A fitted model's guesses for possibly hypothetical materials (not first-principles results)

With ML-r²SCAN, we obtain for Tm₂SnS₅ (Imm2, #44) an ion-clamped dielectric constant (r²SCAN) of 5.67.
With ML-r2SCAN+rVV10, we obtain for SrAuF₅ (C2/c, #15) an average electron effective mass of 5.7 m_e.